Machine-learning estimates, not calculations

Calculations on V(110)/Mo5Si3(110) with ML-r²SCAN+rVV10 yield a work of separation of 5.04 J/m².

With ML-r²SCAN+rVV10, we obtain for Ru2B3(10-10)/Pt2Si(112) a work of separation of 3.75 J/m².

Calculations on Bi2O2Se(103)/Sm2O2Te(101) with ML-r²SCAN+rVV10 yield a work of separation of 0.94 J/m².

Calculations on Au(110)/Ti6Ge5(011) with ML-r²SCAN+rVV10 yield a work of separation of 3.39 J/m².